ML estimates for known or invented materials.

## cubic Ca₃GeO in Pm3̄m, substitutional Cr on the Ge site, optimal growth conditions for forming the defect
ML-r2SCAN with HSE06 band edges results
remark: further charges may be stable
formation energy (charge -1, Fermi level at VBM): 1.76 eV

## Mg2TeSe in I-42d, Ag on Te's site, in the growth that favours it most
ML-r2SCAN+rVV10 with HSE06 band edges results
remark: further charges may be stable
formation energy (charge -1, Fermi level at VBM): 5.05 eV

## triclinic SrBi₆O₄(PO₄)₄ in P1̄, substitutional Zr on the Sr site, optimal growth conditions for forming the defect
ML-r2SCAN with HSE06 band edges results
remark: further charges may be stable
formation energy (charge -1, Fermi level at VBM): 7.42 eV

## zinc-blende BeTe, substitutional N on the Te site, optimal growth conditions for forming the defect
ML-r2SCAN with HSE06 band edges results
remark: further charges may be stable
formation energy (charge -1, Fermi level at VBM): 3.22 eV

## orthorhombic Pb₃ZrTi₂O₉ in Pmm2, substitutional Tb on the Pb site, optimal growth conditions for forming the defect
ML-r2SCAN with HSE06 band edges results
remark: further charges may be stable
formation energy (charge -1, Fermi level at VBM): 5.28 eV

## rhombohedral SrCN₂ in R3̄m, substitutional P on the N site, optimal growth conditions for forming the defect
ML-r2SCAN with HSE06 band edges results
remark: further charges may be stable
formation energy (charge -1, Fermi level at VBM): 6.16 eV

## rhombohedral ordered Mg₀.₅Zn₀.₅Te in R3m, substitutional In on the Zn site, optimal growth conditions for forming the defect
ML-r2SCAN+rVV10 with HSE06 band edges results
remark: further charges may be stable
formation energy (charge -1, Fermi level at VBM): 2.88 eV

## tetragonal Ga₄GeSb₂Te in I4̄2m, substitutional O on the Sb site, optimal growth conditions for forming the defect
ML-r2SCAN+rVV10 with HSE06 band edges results
remark: further charges may be stable
formation energy (charge -1, Fermi level at VBM): 2.93 eV

## orthorhombic CaSO₄ in Cmcm, substitutional Nd on the Ca site, optimal growth conditions for forming the defect
ML-r2SCAN with HSE06 band edges results
remark: further charges may be stable
formation energy (charge -1, Fermi level at VBM): 7.44 eV

## monoclinic MgCd₂S₃ in C2/m, substitutional Cr on the Cd site, optimal growth conditions for forming the defect
ML-r2SCAN+rVV10 with HSE06 band edges results
remark: further charges may be stable
formation energy (charge -1, Fermi level at VBM): 2.94 eV

## monoclinic BiS₂ in C2/m, substitutional F on the S site, optimal growth conditions for forming the defect
ML-r2SCAN+rVV10 with HSE06 band edges results
remark: further charges may be stable
formation energy (charge -1, Fermi level at VBM): 2.36 eV

## SrSnPdF6 in P3m1, Sr on Sn's site, in the growth that favours it most
ML-r2SCAN with HSE06 band edges results
remark: further charges may be stable
formation energy (charge -1, Fermi level at VBM): 3.50 eV

## orthorhombic Sc₂SeS₂ in Immm, substitutional O on the S site, optimal growth conditions for forming the defect
ML-r2SCAN with HSE06 band edges results
remark: further charges may be stable
formation energy (charge -1, Fermi level at VBM): 3.49 eV

## monoclinic Ba₃P₂S₈ in P2₁/c, substitutional F on the S site, optimal growth conditions for forming the defect
ML-r2SCAN+rVV10 with HSE06 band edges results
remark: further charges may be stable
formation energy (charge -1, Fermi level at VBM): 3.49 eV

## rhombohedral HgAl₄Sb₄Te in R3m, missing Te atom, optimal growth conditions for forming the defect
ML-r2SCAN+rVV10 with HSE06 band edges results
remark: further charges may be stable
formation energy (charge -1, Fermi level at VBM): 1.86 eV

## orthorhombic SrBiO₂Br in Cmcm, H interstitial, optimal growth conditions for forming the defect
ML-r2SCAN with HSE06 band edges results
remark: further charges may be stable
formation energy (charge -1, Fermi level at VBM): 5.15 eV

## orthorhombic AgZn₂BS₄ in Pmn2₁, substitutional Li on the Zn site, optimal growth conditions for forming the defect
ML-r2SCAN with HSE06 band edges results
remark: further charges may be stable
formation energy (charge -1, Fermi level at VBM): 1.16 eV

## triclinic Mg₂Al₃Ga₃Te₈P₂ in P1, missing Al atom, optimal growth conditions for forming the defect
ML-r2SCAN+rVV10 with HSE06 band edges results
remark: further charges may be stable
formation energy (charge -1, Fermi level at VBM): 2.97 eV

## monoclinic BaYBS₄ in C2/m, antisite S on the B sublattice, optimal growth conditions for forming the defect
ML-r2SCAN with HSE06 band edges results
remark: further charges may be stable
formation energy (charge -1, Fermi level at VBM): 2.61 eV

## cubic ScF₃ in Pm3̄m, substitutional Te on the F site, optimal growth conditions for forming the defect
ML-r2SCAN with HSE06 band edges results
remark: further charges may be stable
formation energy (charge -1, Fermi level at VBM): 8.79 eV

## tetragonal ordered Ga₀.₈Al₀.₂N in P4̄m2, N self-interstitial, optimal growth conditions for forming the defect
ML-r2SCAN with HSE06 band edges results
remark: further charges may be stable
formation energy (charge -1, Fermi level at VBM): 8.38 eV

## rhombohedral Ra₆SnAs₄O₁₈ in R3̄m, missing Sn atom, optimal growth conditions for forming the defect
ML-r2SCAN with HSE06 band edges results
remark: further charges may be stable
formation energy (charge -1, Fermi level at VBM): 7.10 eV

## tetragonal Ga₂TeS₂ in I4₁md, substitutional Ni on the Ga site, optimal growth conditions for forming the defect
ML-r2SCAN+rVV10 with HSE06 band edges results
remark: further charges may be stable
formation energy (charge -1, Fermi level at VBM): 2.37 eV

## cubic BiRhS in P2₁3, substitutional Sr on the S site, optimal growth conditions for forming the defect
ML-r2SCAN with HSE06 band edges results
remark: further charges may be stable
formation energy (charge -1, Fermi level at VBM): 4.18 eV